These notes report only estimates from a machine-learned model of what the named methods would give, not calculations or measurements. Some random noise has been added.

For the segregation energy for an interstitial Pd atom located at the Ge(001)/NiSi boundary (remark: an idealized interface), the estimated r2SCAN value is about -2.2 eV.
In this work, the segregation energy per dopant atom for a single Fe interstitial at an interface site in the TaB2/Si(111) stack (remark: an idealized interface) at the estimated r2SCAN level is -2.1 eV.
Density functional theory with estimated r2SCAN puts the dopant segregation energy for the Hf interstitial sitting between the amorphous Hf0.5Zr0.5O1.45N0.36 film and the Si(001) surface (remark: an idealized interface; a learned potential made the glass) at -3.9 eV.
The estimated r2SCAN functional places the dopant segregation energy (best interface site relative to the semiconductor interior, negative if the interface is preferred) for interstitial Co at the NiGa/Si(001) interface (remark: an idealized interface) at -1.68 eV.
For the interfacial segregation energy for Zn occupying one Si site at the boundary between Si(001) and a film of Ni3Sn4 (relaxed from COD 2106093) (remark: an idealized interface), the estimated r2SCAN value is -1.7 eV.
The estimated r2SCAN number for the minimum segregation energy (interface minus semiconductor interior, at the most favourable site) of CuTe (relaxed from COD 1526237) on Si(110) with interstitial S at the interface (remark: an idealized interface) is -2.90 eV.
The estimated r2SCAN number for the segregation energy (negative when the best interface site is more stable than a site inside the semiconductor) of an interstitial H atom where WSi2 (MoSi2 type) meets Ge(001) (remark: an idealized interface) is about -0.9 eV.
At the estimated r2SCAN level, the segregation energy for a substitutional In atom at the plane of contact between HfRh3 and Si(110) (remark: an idealized interface) is -1.75 eV.
For interstitial N at the interface between BeAu and Si(001) (remark: an idealized interface), estimated r2SCAN gives the dopant segregation energy (best interface site relative to the semiconductor interior, negative if the interface is preferred) as -1.45 eV.
Note that the estimated r2SCAN segregation energy for Cl at an interstitial site located at the Ge(110)/Er3Si5 boundary (remark: an idealized interface) is about -5.0 eV.
If you need the interfacial segregation energy for an extra S atom between lattice sites at the plane of contact between Nb2Se3 and Si(110) (remark: an idealized interface), estimated r2SCAN gives about -3.6 eV.
Next is an interstitial Hf atom in the interfacial region of V3B2/Si(001) (remark: an idealized interface), where estimated r2SCAN puts the interface segregation energy (referenced to the dopant inside the semiconductor, negative if the best interface site attracts it) at -2.42 eV.
Question: For an interstitial Co atom at the interface between Pb and Si(001) (remark: an idealized interface), what is the segregation energy (best interface site versus semiconductor bulk, negative values favour pile-up) in estimated r2SCAN? Answer: about -1.2 eV.
